Surrogate-model predictions

estimated HSE06 run on GaAs, nearest-neighbor Na_Ga–Si_Ga pair finished: binding energy (positive if they attract) (between neutral defects) = 1.74 eV
ML-predicted HSE06 run on monoclinic HfO2 in P21/c, interstitial Cr next to interstitial Li finished: binding energy (positive if they attract) (Cr_i(+1) + Li_i(+1) → Cr_i–Li_i(+2)) = -0.09 eV